Surrogate-model predictions

We ran ML-estimated r2SCAN+rVV10 on P3m1 CuScS2(11-20) on I4/mcm RbN3(001) and found that its ideal work of separation (W_sep) is 0.82 J/m^2.

We ran ML-estimated r2SCAN+rVV10 on monoclinic TiO(201̄)/orthorhombic V₃B₄(001) and found that its ideal work of separation (W_sep) is 5.55 J/m^2.

When delafossite PtCoO₂(112̄0)/trigonal Ti₂O(101̄0) is calculated with ML-estimated r2SCAN+rVV10, the ideal work of separation (W_sep) is 5.04 J/m^2.

We ran ML-estimated r2SCAN+rVV10 on tetragonal Ga₂AsP(001) [zincblende (100)]/cubic Na₂S(111) and found that its ideal work of separation (W_sep) is 0.66 J/m^2.

When tetragonal MnO₂(100)/tetragonal ZnCN₂(100) is calculated with ML-estimated r2SCAN+rVV10, the ideal work of separation (W_sep) is 1.04 J/m^2.

When Fm-3m NdS(100) on F-43m ZnS(100) is calculated with ML-estimated r2SCAN+rVV10 (remark: this method failed a lab check: work of separation), the ideal work of separation (W_sep) is 0.99 J/m^2.

We ran ML-estimated r2SCAN+rVV10 on cubic NbO(110)/cation-ordered rock-salt Li₃NbO₄(110) (remark: this method failed a lab check: work of separation) and found that its ideal work of separation (W_sep) is 1.46 J/m^2.

When cubic GaAs(110)/rhombohedral B₆As(101̄1) is calculated with ML-estimated r2SCAN+rVV10, the ideal work of separation (W_sep) is 1.84 J/m^2.

We ran ML-estimated r2SCAN+rVV10 on trirutile-type Bi₂MgO₆(110)/cubic GaP(110) and found that its ideal work of separation (W_sep) is 2.15 J/m^2.

We ran ML-estimated r2SCAN+rVV10 on rhombohedral CaSnF₆(011̄2)/tetragonal NiSi₃P₄(101) and found that its ideal work of separation (W_sep) is 0.58 J/m^2.

When face-centered cubic Pd(111)/hexagonal YSi₂(112̄0) is calculated with ML-estimated r2SCAN+rVV10, the ideal work of separation (W_sep) is 3.85 J/m^2.

When cubic RbF(100)/matlockite-type CaHBr(001) is calculated with ML-estimated r2SCAN+rVV10, the ideal work of separation (W_sep) is 0.16 J/m^2.

When orthorhombic ZrTe₅(010)/AlB2-type YbSi₂(112̄0) is calculated with ML-estimated r2SCAN+rVV10, the ideal work of separation (W_sep) is 0.56 J/m^2.

When orthorhombic HfSi₂(001)/cubic C(110) is calculated with ML-estimated r2SCAN+rVV10 (remark: this method failed a lab check: work of separation), the ideal work of separation (W_sep) is 4.2 J/m^2.

We ran ML-estimated r2SCAN+rVV10 on face-centered cubic Pd(110)/orthorhombic perovskite YScO₃(001) (remark: this method failed a lab check: work of separation) and found that its ideal work of separation (W_sep) is 1.72 J/m^2.

We ran ML-estimated r2SCAN+rVV10 on cubic IrP₃(100)/tetragonal BaTiO₃(100) and found that its ideal work of separation (W_sep) is 1.14 J/m^2.

When R-3c LaAlO3(10-14) on Pnma ScAlO3(001) is calculated with ML-estimated r2SCAN+rVV10, the ideal work of separation (W_sep) is 3.36 J/m^2.

When orthorhombic Na₂PtO₂(010)/cubic Mg₂Ge(110) is calculated with ML-estimated r2SCAN+rVV10, the ideal work of separation (W_sep) is 1.21 J/m^2.

We ran ML-estimated r2SCAN+rVV10 on SiO₂(101) [I4̄2d]/trigonal CaSb₂O₆(112̄0) and found that its ideal work of separation (W_sep) is 2.75 J/m^2.

We ran ML-estimated r2SCAN+rVV10 on rhombohedral AgScO₂(0001)/pyrochlore-type La₂Zr₂O₇(110) and found that its ideal work of separation (W_sep) is 1.49 J/m^2.

When cubic TiN(100)/CrB-type NiB(111) is calculated with ML-estimated r2SCAN+rVV10, the ideal work of separation (W_sep) is 1.8 J/m^2.

We ran ML-estimated r2SCAN+rVV10 on cubic LaCd(111)/C54 RuAl₂(101) (remark: this method failed a lab check: work of separation) and found that its ideal work of separation (W_sep) is 2.21 J/m^2.

We ran ML-estimated r2SCAN+rVV10 on tetragonal Ta₃B₂(100)/fcc Cu(110) and found that its ideal work of separation (W_sep) is 4.35 J/m^2.

We ran ML-estimated r2SCAN+rVV10 on pyrite-type PdAs₂(100)/cubic ScAl₃(100) and found that its ideal work of separation (W_sep) is 2.21 J/m^2.